Machine-learning estimates, not calculations

When the complex formed by Ba replacing Si and Ga replacing Si in alpha-quartz SiO2 [P3_221] is calculated with ML-predicted hybrid DFT (HSE06) (remark: shallow levels aren't counted), the charge-state transition level (2-/-) referenced to the VBM is 3.69 eV. We ran ML-hybrid DFT (HSE06) on the complex formed by Al replacing Hf and N at an interstitial site in baddeleyite-type HfO2 (remark: shallow levels aren't counted) and found that its charge-state transition level (2+/4+) referenced to the VBM is 0.43 eV. When the complex formed by In replacing Zr and Zn replacing Zr in monoclinic ordered Hf0.5Zr0.5O2 [Pc] (ordered mixed crystal) is calculated with ML-predicted hybrid DFT (HSE06) (remark: shallow levels aren't counted), the charge-state transition level (3-/-) referenced to the VBM is 1.46 eV. We ran ML-hybrid DFT (HSE06) on the complex formed by Sb replacing C and a vacancy on the Si sublattice in 4H-SiC (remark: shallow levels aren't counted) and found that its charge-state transition level (+/2+) referenced to the VBM is 0.42 eV.